Task: estimate the ML-DFT (r2SCAN) result for Zn6Mo2Rh [I-43m].
Answer: reflectance (dip in reflectance) 49.9 %

Task: estimate the ML-DFT (r2SCAN) result for Ag₄MgSi [P4/mmm].
Answer: reflectance (dip in reflectance) 61.4 %

Q: What does ML-DFT (r2SCAN) give for Nd3Pt4Al4 [Immm]?
A: The reflectance (dip in reflectance) is 42.8 %.

Q: What does ML-DFT (r2SCAN) give for Ti₃ScMg₂N₆ [C2/m]?
A: The reflectance (dip in reflectance) is 17.6 %.

Task: estimate the ML-DFT (r2SCAN) result for Ni₅Si₃N [P6₃/mcm].
Answer: reflectance (dip in reflectance) 39.6 %

Task: estimate the ML-DFT (r2SCAN) result for AlNi₅Sc₂B₂ [P4/mbm].
Answer: reflectance (dip in reflectance) 40.9 %

Task: estimate the ML-DFT (r2SCAN) result for LaMg2In2 [P-62c].
Answer: reflectance (dip in reflectance) 53.0 %

Q: What does ML-DFT (r2SCAN) give for ZrRh₂Mg₂ [Immm]?
A: The reflectance (dip in reflectance) is 45.4 %.

Task: estimate the ML-DFT (r2SCAN) result for Mn₅Sn₆ [Immm].
Answer: reflectance (dip in reflectance) 53.9 %

Task: estimate the ML-DFT (r2SCAN) result for Sn₄In₃MgBa₂ [P4̄m2].
Answer: reflectance (dip in reflectance) 54.5 %

Task: estimate the ML-r2SCAN+rVV10 result for Bi₄SnInLa [Imm2].
Answer: reflectance (dip in reflectance) 62.3 %

Task: estimate the ML-DFT (r2SCAN) result for Sn₄Ni₃Fe₂In₃Ba₆ [R3̄m].
Answer: reflectance (dip in reflectance) 40.3 %

Q: What does ML-DFT (r2SCAN) give for Pd₄Au₄Ca₃ [I4/mcm]?
A: The reflectance (dip in reflectance) is 46.2 %.

Task: estimate the ML-DFT (r2SCAN) result for Ni₉NbSc₂ [P4/mmm].
Answer: reflectance (dip in reflectance) 58.8 %

Task: estimate the ML-DFT (r2SCAN) result for ZnNi₄Ba₂Sb₃ [R3].
Answer: reflectance (dip in reflectance) 30.0 %

Task: estimate the ML-DFT (r2SCAN) result for Ge₃Ag₇Zn₂ [I4/mmm].
Answer: reflectance (dip in reflectance) 58.7 %